Approximate values from a learned model for real and hypothetical materials (not simulated directly)

compound; method; remark; gate electrode EWF [eV]
CaRu on amorphous HfSiO4; ML-r²SCAN; "a learned potential made the glass; this method failed a lab check"; 3.70
Zn3Cu/a-HfO2 interface; ML-r²SCAN; "a learned potential made the glass; this method failed a lab check"; 3.85
crystalline Mo/a-ZrO2 interface, interfacial oxygen 4.5 nm⁻²; ML-r²SCAN; "a learned potential made the glass; this method failed a lab check"; 4.21
Cr3Si/a-ZrO2 interface, interfacial oxygen 7 nm⁻²; ML-r²SCAN; "a learned potential made the glass; this method failed a lab check"; 4.51
largely disordered LuY/a-ZrO2 interface; ML-r²SCAN; "a learned potential made the glass; this method failed a lab check"; 3.52
TiZr on amorphous ZrO2 with 2 O/nm² between them; ML-r²SCAN; "a learned potential made the glass; this method failed a lab check"; 3.61
crystalline HfMoN2/a-Al2O3 interface, interfacial oxygen 4.5 nm⁻²; ML-r²SCAN; "a learned potential made the glass; this method failed a lab check"; 4.99
crystalline IrRu/a-HfSiO4 interface, interfacial oxygen 2 nm⁻²; ML-r²SCAN; "a learned potential made the glass; this method failed a lab check"; 5.36